Q: What does ML-r2SCAN+rVV10 give for KIn5Br6 (space group C2/m)?
A: The distance to the next conduction band is 0.53 eV.

Q: What does ML-DFT (r2SCAN) give for Ba3InRhO6 (space group R-3c)?
A: The distance to the next conduction band is 0.52 eV.